Estimates from a network trained on simulations for known or invented materials (not simulated directly):

ML-r2SCAN shifted to the HSE06 gap gives Sr2ScO3Cl (space group P4/nmm) an efficiency of an ideal solar cell 0.5 μm thick by direct absorption of 0.0 %.

ML-r2SCAN+rVV10 predicts that Sn3CuMn3Te9S2 (space group #139) has a largest spin moment within a sphere of 4.09 μB.

ML-r2SCAN+U predicts that MgTa4Fe4CuSb4O28 (space group P21/c) has a density of 6.92 g/cm³.

ML-DFT (r2SCAN) gives V2Fe8Mg (space group #148) an absorption of a small sphere in water (400 to 700 nm) of 12.2 μm²/μm³.

ML-DFT (r2SCAN) predicts that Mg4SiN4 (space group #11) has a Debye temperature of the mean phonon frequency of 843 K.

ML-DFT (r2SCAN) predicts that La3Ir4Al7 (space group C2/m) has a bulk over shear modulus of 2.77.

ML-DFT (r2SCAN) predicts that Bi3Zn10Mg5 (space group #65) has a resistivity times mean free path along best axis of 14.1 ×10⁻¹⁶ Ω m².

ML-DFT (r2SCAN) predicts that V4ZnSe8 (space group #216) has a wavelength (dip in reflectance) of 497 nm.

ML-r2SCAN+rVV10 predicts that a-P0.4Hf0.35Ti0.25Ox (remark: a learned potential made the glass) has a mean coordination of the cations of 5.08.

ML-r2SCAN+rVV10 gives SSeFe2 (space group #95) a distance to the next conduction band of 0.08 eV.

ML-r2SCAN+rVV10 shifted to the HSE06 gap gives C7H7ClO4 (space group P-1) a refractive index at long wavelengths of 1.73.

ML-r2SCAN+rVV10 gives a cubic NaCl (100)/TiO2 (101) [I41/amd] junction a shortest distance across of 2.33 Å.

ML-r2SCAN+rVV10 predicts that PtNa3As4 (space group #71) has an elastic constant (C44) of 12.4 GPa.

ML-r2SCAN+U predicts that Ni3(AsO4)2 (space group Cmce) has a predicted least direct gap of 3.14 eV.

ML-DFT (r2SCAN) predicts that Ba2H3Br (space group #164) has a hole mass (along c) of 2.43 m_e.

ML-DFT (r2SCAN) gives La24Tl8OsRu7 (space group Pmm2) a states at Fermi level of 0.77 per eV per atom.